# A fitted model's guesses for materials that may not exist (not first-principles results)

ML-hybrid DFT (HSE06) run on BaEuNb2O3N3 in R3, #146 finished: predicted bandgap energy = 1.81 eV
ML-hybrid DFT (HSE06) run on Te6H14CuO8 in P2_1/c, #14 finished: predicted bandgap energy = 2.52 eV
ML-hybrid DFT (HSE06) run on RhSn15Ge31Si16N in P1 finished: predicted bandgap energy = 0.31 eV
ML-hybrid DFT (HSE06) run on Mn3V3SnPd2O18 in P2_1/c, #14 finished: predicted bandgap energy = 2.18 eV
ML-G0W0 with spin-orbit coupling run on Cs10Si4Te3 in P-42m, #111 finished: predicted bandgap energy = 2.26 eV
ML-hybrid DFT (HSE06) run on K4LaTlF10 in P-1, #2 finished: predicted bandgap energy = 5.62 eV
ML-hybrid DFT (HSE06) run on ZrSnBr6 in C2/m, #12 finished: predicted bandgap energy = 2.50 eV
ML-DD-RSH-CAM with spin-orbit coupling run on Sn3Cl8 in P2_1/c, #14 finished: predicted bandgap energy = 4.72 eV
ML-hybrid DFT (HSE06) run on GaSbS in Pnma, #62 finished: predicted bandgap energy = 1.68 eV
ML-DD-r²SCANH with spin-orbit coupling run on LaHFeO3 in P-62c, #190 finished: predicted bandgap energy = 3.30 eV
ML-hybrid DFT (HSE06) run on ScMgCoGe2 in I-4m2, #119 finished: predicted bandgap energy = 0.00 eV
ML-hybrid DFT (HSE06) run on AlCrO4F in P6_3/mmc, #194 finished: predicted bandgap energy = 3.89 eV
ML-hybrid DFT (HSE06) run on SiPPbO6 in P4_122, #91 finished: predicted bandgap energy = 1.70 eV
ML-hybrid DFT (HSE06) run on SeF5 in C2/c, #15 finished: predicted bandgap energy = 3.94 eV
ML-hybrid DFT (HSE06) run on Tm3Al5O12 garnet (remark: 4f levels left out) finished: predicted bandgap energy = 6.56 eV
ML-hybrid DFT (HSE06) run on Sr2AlSiP in P21/m finished: predicted bandgap energy = 0.53 eV
ML-hybrid DFT (HSE06) run on Rb3La2AgS4 in R-3m, #166 finished: predicted bandgap energy = 2.01 eV
ML-hybrid DFT (HSE06) run on C6H10Br2I2CuN8 in P2_1/c, #14 finished: predicted bandgap energy = 2.54 eV
ML-hybrid DFT (HSE06) run on KMoPoO6 in I4mm finished: predicted bandgap energy = 0.16 eV
ML-hybrid DFT (HSE06) run on CsK3Sc4Cu4Br24 in C2/c, #15 finished: predicted bandgap energy = 1.83 eV
an ML model of an optimally tuned hybrid with spin-orbit coupling run on Cs10Zn9Cu2O18 in C2/c finished: predicted bandgap energy = 3.34 eV
ML-hybrid DFT (HSE06) run on KSrPtRuO6 in P21/m finished: predicted bandgap energy = 1.95 eV
ML-hybrid DFT (HSE06) run on Sr2Be2HfO6 in R-3m, #166 finished: predicted bandgap energy = 5.27 eV
ML-HSE06+D3 run on Sb2OTe2 in P4/nmm, #129 finished: predicted bandgap energy = 0.04 eV
ML-hybrid DFT (HSE06) run on K2YMg8ScSn2S16 in P-1, #2 finished: predicted bandgap energy = 2.66 eV
ML-DD-RSH-CAM with spin-orbit coupling run on SrHgAsF in P4/nmm, #129 finished: predicted bandgap energy = 0.95 eV
ML-hybrid DFT (HSE06) run on MgCuO2 in I4/mmm, #139 finished: predicted bandgap energy = 2.80 eV
ML-hybrid DFT (HSE06) run on PtCd24B7N32 in P1, #1 finished: predicted bandgap energy = 0.83 eV
ML-hybrid DFT (HSE06) run on Mg2Si5C5S4 in P3m1, #156 finished: predicted bandgap energy = 1.65 eV
ML-hybrid DFT (HSE06) run on Sc3SBr4Cl3 in P3m1 finished: predicted bandgap energy = 3.77 eV
ML-hybrid DFT (HSE06) run on BaMg2ZnSe4 in Cmcm, #63 finished: predicted bandgap energy = 2.63 eV
ML-hybrid DFT (HSE06) run on NdCrTeSeO in C2/m (remark: 4f levels left out) finished: predicted bandgap energy = 0.37 eV